Surrogate-model predictions

ML-predicted r2SCAN+rVV10 run on Fd-3m Ge(110) on R-3m Ba3As2O8(0001) finished: work of separation = 0.28 J/m²
ML-predicted r2SCAN+rVV10 run on Pmmn CuTe (001) on top of P63mc PbI2 (0001) [4H polytype] (remark: this method failed a lab check: work of separation) finished: work of separation = 0.2 J/m²
ML-predicted r2SCAN+rVV10 run on Im-3m V (110) on top of I4/mmm Ca4Sb2O (001) (remark: this method failed a lab check: work of separation) finished: work of separation = 1.49 J/m²
ML-predicted r2SCAN+rVV10 run on Fd-3m YNi2 (110) on top of I4/mmm Sr4P2O (001) (remark: this method failed a lab check: work of separation) finished: work of separation = 1.68 J/m²
ML-predicted r2SCAN+rVV10 run on Pa-3 CuS2 (100) on top of Fm-3m Co2FeAl (110) finished: work of separation = 2.25 J/m²
ML-predicted r2SCAN+rVV10 run on Fm-3m LuS(100) on Pa-3 PdAs2(100) finished: work of separation = 2.08 J/m²
ML-predicted r2SCAN+rVV10 run on I41md TaAs (001) on top of Im-3m Ta (110) finished: work of separation = 5.19 J/m²
ML-predicted r2SCAN+rVV10 run on Pmmn CuTe (001) on top of P6/mmm VB2 (10-12) finished: work of separation = 1.47 J/m²
ML-predicted r2SCAN+rVV10 run on P-6m2 ZrTe (10-11) on top of R-3 CaPtF6 (01-12) (remark: this method failed a lab check: work of separation) finished: work of separation = 4.76 J/m²
ML-predicted r2SCAN+rVV10 run on Ibam Ba2ZnSb2 (110) on top of P42/mnm GeO2 (110) finished: work of separation = 1 J/m²
ML-predicted r2SCAN+rVV10 run on P63/mmc Ru (10-11) on top of Pm-3m TaIr3 (111) finished: work of separation = 5.89 J/m²
ML-predicted r2SCAN+rVV10 run on P6/mmm ZrB2 (10-11) on top of P63/mcm Hf5Si3 (10-10) finished: work of separation = 4.15 J/m²
ML-predicted r2SCAN+rVV10 run on Fm-3m Ag(111) on P42/mnm CrO2(101) finished: work of separation = 1.45 J/m²
ML-predicted r2SCAN+rVV10 run on Pnma Co2Si(101) on Pmc21 InGaN2(010) [wurtzite (10-10)] (remark: this method failed a lab check: work of separation) finished: work of separation = 2.74 J/m²
ML-predicted r2SCAN+rVV10 run on Pm-3m TmTl(110) on Pnma Co2Si(100) finished: work of separation = 3.49 J/m²
ML-predicted r2SCAN+rVV10 run on Pnma BaH2 (001) on top of Fm-3m HoN (100) finished: work of separation = 0.76 J/m²